amorphous Ge33Sb6Se61 by ML-r2SCAN+D3 (remark: a learned potential made the glass) => energy of formation per atom -0.17 eV atom⁻¹
triiron aluminide (110) [Fm-3m] on a copper gallium diselenide (110) [I-42d] substrate by ML-r2SCAN+rVV10 (remark: this method failed a lab check) => ideal work of separation (W_sep) 1.92 J m⁻²
CsSc13Ti6Se10S22 (space group P2/m) by ML-r²SCAN (remark: without LO-TO splitting) => highest optical phonon frequency at Γ 390 1/cm
film of Ta3Ir on amorphous alumina by ML-r²SCAN (remark: a learned potential made the glass) => unrelaxed work of separation 2.98 J m⁻²